Output of a DFT surrogate for known or invented materials:

ML-r2SCAN gives Mg3Li4Si2N6 in #2 (at 300 K) a phonon frequency below which 90% of the heat is carried of 282 cm⁻¹.

ML-r2SCAN gives In2Pd2O7 pyrochlore (at 300 K) a phonon frequency below which 90% of the heat is carried of 163 cm⁻¹.